triclinic BaSrLaWO6 (P-1) was studied in ML-r²SCAN+U and HSE06, where its electronic permittivity equals 4.5.

monoclinic BaV4S10 (Cm) was studied in ML-HSE, where its electronic permittivity equals 9.

rhombohedral SnTa(PO4)3 (R3c) was studied in ML-r²SCAN, where its electronic permittivity equals 2.8.

π-ErBO3 was studied in ML-r²SCAN, where its electronic permittivity equals 3.4.

Within ML-HSE, rhombohedral FeSiP3O11 (R-3c) is found to have an electronic permittivity of 2.7.

orthorhombic Ac2AgSbTe5 (Pnma) was studied in ML-r²SCAN, where its electronic permittivity equals 14.

Within ML-r²SCAN and r²SCAN+rVV10, triclinic SrCaAl4PoTe7 (P-1) is found to have an electronic permittivity of 6.7.

orthorhombic ScInTe3 (Cmc2_1) was studied in ML-r²SCAN, where its electronic permittivity by r2SCAN equals 10.

LaBiTe3 (P21/m) was studied in ML-r²SCAN, where its electronic permittivity by r2SCAN equals 13.

rhombohedral Cs2YSb4O12F (R-3) was studied in ML-PBEsol+U, where its electronic permittivity equals 3.2.

Within ML-r²SCAN, monoclinic Zn5GaSi4GeAs11 (P2_1/m) is found to have an electronic permittivity of 12.

triclinic AcVO3 (P-1) was studied in ML-HSE, where its electronic permittivity equals 4.8.